Surrogate-model predictions

monoclinic HfO₂ [P2₁/c, No. 14], La–Re complex (La_Hf–Re_Hf) by estimated DFT-HSE06 (remark: shallow levels aren't counted) -> transition level ε(0/-1) measured from the VBM 3.92 eV
4H-SiC [P6₃mc, No. 186], Mg–vacancy pair moving on the C sublattice, triply negative by estimated DFT-r2SCAN -> migration barrier 3.97 eV
monoclinic ZrO₂, Ge–P complex (Ge_Zr–P_Zr) by estimated DFT-HSE06 -> pair binding energy for Ge_Zr× + P_Zr• → (Ge_Zr-P_Zr)• (energy cost of separating the pair) 0.65 eV
monoclinic Ga₂O₃, As–Mo complex (As_O–Mo_Ga) by ML-predicted DFT-HSE06 (remark: shallow levels aren't counted) -> transition level ε(+7/+6) measured down from the CBM 3.79 eV